Within ML-r2SCAN meta-GGA, Ca56Mg22W22 glass (at.%) (remark: a learned potential made the glass; the modulus is about 15% above a fully relaxed glass's) is found to have an elastic modulus of 26.0 GPa.
amorphous Ag14Se47S39 (at.%) was studied in ML-r²SCAN+rVV10 (remark: a learned potential made the glass), where its elastic modulus equals 19.3 GPa.
Within ML-r²SCAN+rVV10, Rb2AgVS4 (space group P-1) (at 300 K) is found to have a lattice contribution to thermal conductivity in the isotopically pure limit of 0.43 W/m·K.
The (001) surface of MgPNS2 (space group P42/mcm) was studied in ML-r2SCAN meta-GGA, where its valence band maximum below the vacuum level equals 6.42 eV.
Within ML-HSE06+SOC, Al0.5625Ga0.4375Sb/Cd0.1875Mg0.8125S0.75Te0.25 on InP(001) (remark: this method failed a lab check) is found to have a conduction band offset Ec(Cd0.1875Mg0.8125S0.75Te0.25) − Ec(Al0.5625Ga0.4375Sb) of -0.21 eV.
Within ML-r²SCAN, quasi-harmonic to first order, ZnCd3Te4 (space group I-42m) is found to have a r2SCAN-calculated average linear thermal expansivity at T = 300 K of 6.6 10⁻⁶/K.
amorphous Zn78Zr22 oxide was studied in ML-r2SCAN meta-GGA (remark: a learned potential made the glass), where its low-frequency dielectric constant equals 15.9.
Ta2CrO5N (space group Pmn2_1) was studied in ML-r²SCAN+U+rVV10 and HSE06, where its low-frequency dielectric constant equals 32.8.